Machine-learning estimates, not calculations

{"formula": "ordered Hf0.5Zr0.5O2", "sg": "Pc, no. 7", "case": "nearest-neighbor Sr_{Hf}–In_{Hf} pair, ordered alloy", "xc": "surrogate HSE06", "remark": "shallow levels aren't counted", "charge-state transition level (1+/0) referenced to the VBM [eV]": 0.61}
{"formula": "beta-Si3N4", "sg": "P63/m", "case": "Al on Si's site next to Be on Si's site", "xc": "ML-HSE06", "remark": "shallow levels aren't counted", "charge-state transition level (1+/0) referenced to the VBM [eV]": 0.08}
{"formula": "c-boron nitride", "case": "nearest-neighbor N_{i}–Fe_{i} pair", "xc": "estimated HSE06", "remark": "shallow levels aren't counted", "charge-state transition level (1+/0) referenced to the VBM [eV]": 3.01}
{"formula": "monoclinic HfO2", "sg": "P21/c", "case": "Be on Hf's site next to F on O's site", "xc": "ML-HSE06", "remark": "shallow levels aren't counted", "charge-state transition level (2+/1+) referenced to the VBM [eV]": 0.44}
{"formula": "wurtzite ZnO", "sg": "P63mc", "case": "N on O's site next to interstitial K", "xc": "estimated HSE06", "remark": "shallow levels aren't counted", "charge-state transition level (4+/1+) referenced to the VBM [eV]": 0.09}
{"formula": "CaF2", "sg": "Fm-3m", "case": "Y on Ca's site next to interstitial Co", "xc": "ML-estimated HSE06", "remark": "shallow levels aren't counted", "charge-state transition level (2+/1+) referenced to the VBM [eV]": 6.43}
{"formula": "4H-SiC", "sg": "P63mc", "case": "Se on Si's site next to interstitial F", "xc": "ML-HSE06", "remark": "shallow levels aren't counted", "charge-state transition level (1+/0) referenced to the VBM [eV]": 2.36}
{"formula": "anatase titanium dioxide", "case": "nearest-neighbor Te_{O}–Re_{Ti} pair", "xc": "surrogate HSE06", "remark": "shallow levels aren't counted", "charge-state transition level (2+/1+) referenced to the VBM [eV]": 2.93}